# Estimates from a network trained on simulations for materials that may not exist (not calculations)

Compound	Space group	Theory	Refractive index at 589 nm (along c)
Ag2BiF5	Pnma, no. 62	ML-r2SCAN shifted to the HSE06 gap	1.84
Sr3Pt2O7	I4/mmm	ML-r2SCAN shifted to the HSE06 gap	2.74
Au2BiCs4P	Amm2, no. 38	ML-r2SCAN shifted to the HSE06 gap + SOC	3.65
CaSn3S4	Cmmm	ML-r2SCAN+rVV10 shifted to the HSE06 gap	4.37
CrSbSe3 (chromium antimony triselenide)	C2/c, no. 15	ML-r2SCAN+rVV10 shifted to the HSE06 gap	4.30
C6PbPtTe	P-31c, no. 163	ML-r2SCAN shifted to the HSE06 gap	3.05
BaCa2Mg3Cl4F8	P-1	ML-r2SCAN shifted to the HSE06 gap + SOC	1.60
calcite-type chromium orthoborate	-	ML-r2SCAN+U shifted to the HSE06 gap	1.97
Cs2Rb4Pt3Br6F12	Pmmn	ML-r2SCAN shifted to the HSE06 gap	1.86
Cl6PuRbSr	P-31c, no. 163	ML-r2SCAN+U shifted to the HSE06 gap	1.57
KScMo2O8 (potassium scandium double molybdate)	P-3m1, no. 164	ML-r2SCAN shifted to the HSE06 gap	1.89
ordered Mg2Ge0.5Si0.5	P4/mmm, no. 123	ML-r2SCAN shifted to the HSE06 gap	4.79
AsLa3S7	P-1, no. 2	ML-r2SCAN shifted to the HSE06 gap	2.67
FeSe3V	Ama2, no. 40	ML-r2SCAN+rVV10 shifted to the HSE06 gap	3.58
K2Pu(BO3)2	R-3m	ML-r2SCAN shifted to the HSE06 gap	1.65
Ca2Yb3Si4Ag3O16	P3	ML-r2SCAN shifted to the HSE06 gap	1.79